ML estimates for known or invented materials

At the ML-r2SCAN level, the (110) face of KBaLa<sub>2</sub>TiVO<sub>8</sub> (P4mm, tetragonal) shows a surface energy σ of 1.03 J/m².